A fitted model's guesses for known or invented materials (not calculations):

We ran ML-r²SCAN on the (011) surface of Ac3PaO7 (C222_1, orthorhombic) and found that its IP is 5.17 eV.

We ran ML-r2SCAN+rVV10 on a bilayer of ScAsS$_4$ (remark: this method failed a lab check) and found that its work of adhesion (W$_{ad}$) is 0.239 J/m².

When K6GeCl8 (Fm-3m) is calculated with ML-r2SCAN+rVV10, the CBM effective mass is 1.30 m_0.

When orthorhombic Pd$_5$Ni (P222, #16) is calculated with ML-r²SCAN, the estimated E$_{gap}$ is 0.00 eV.

We ran ML-r²SCAN on a dilute Co impurity in bcc Ta and found that its ΔH$_{sol}$ (elemental solute reference) is 0.29 eV.

We ran ML-r2SCAN+rVV10 on C15H14N2O2 (P-1) and found that its CBM effective mass is 6.5 m_0.

We ran ML-r2SCAN with HSE06 band edges on NbN/Si (110), with interfacial In (remark: this method failed a lab check) and found that its n-type Schottky barrier is 0.54 eV.

We ran ML-r2SCAN+rVV10 with HSE06 band edges on P63/mmc InSe(0001) on P42/nmc ZrO2(100) and found that its VBO (InSe relative to ZrO$_2$) is 1.16 eV.

We ran ML-r²SCAN on chromatite (CrCaO$_4$) and found that its high-frequency dielectric constant is 3.49.

When the junction between Ca$_{0.5}$Sr$_{0.5}$ZrO$_3$ and K$_{0.5}$Na$_{0.5}$Ta$_{0.25}$Nb$_{0.75}$O$_3$, strained to GdScO$_3$ (001) is calculated with an ML model of a dielectric-dependent hybrid + spin-orbit coupling (remark: this method failed a lab check), the VBO (Sr$_{0.5}$Ca$_{0.5}$ZrO$_3$ relative to K$_{0.5}$Na$_{0.5}$Ta$_{0.25}$Nb$_{0.75}$O$_3$) is -0.42 eV.

We ran ML-HSE06 on triclinic VAgS$_3$ (P-1, #2) and found that its static k value is 17.9.

We ran ML-r2SCAN+rVV10 on a (001)-oriented surface of orthorhombic Ga$_2$Fr$_2$Te$_3$Se (Fmm2, #42) and found that its surface formation energy is 0.20 J/m².